Estimates for ideal, clean interfaces

ML-r2SCAN+rVV10 run on Cd (101̄0)/Nb₂AlC (0001) junction finished: work of separation = 3.45 J/m2
ML-r2SCAN+rVV10 run on Rb₂ZnCl₄ (001)/MgMoN₂ (101̄2) junction finished: work of separation = 0.37 J/m2